a-Ge0.34Si0.24Sb0.15Te0.27 was studied in ML-r²SCAN+rVV10 (remark: a learned potential made the glass), where its mass density (ρ) equals 5.0 g/cm³.